Estimates for ideal, clean interfaces

compound & theory & remark & W$_{sep}$ [J/m²] \\
\hline
ZrH$_2$(101) on Ba$_5$Nb$_4$O$_{15}$(0001) & ML-estimated r²SCAN+rVV10 & this method failed a lab check: work of separation & 0.52 \\
cubic ZrO$_2$(110) on Th$_2$N$_2$Te(103) & ML-estimated r²SCAN+rVV10 & - & 1.47 \\